Predictions of a model fitted to DFT for known or invented materials (not first-principles results)

* F-43m AlSb(110) on P42/nmc HfO2(100), fit 2: ML-r²SCAN+rVV10 with HSE06 band edges valence offset (film less substrate) 4.3 eV
* cubic gallium nitride (110)/barium tungstate (001): ML-r²SCAN+rVV10 with HSE06 band edges valence offset (film less substrate) 2.2 eV
* cubic zirconia(110)/tungsten diselenide (0001): ML-r²SCAN+rVV10 with HSE06 band edges valence offset (film less substrate) -1.4 eV
* F-43m GaSb(110) on P4mm BaTiO3(100): ML-r²SCAN+rVV10 with HSE06 band edges valence offset (film less substrate) 3.0 eV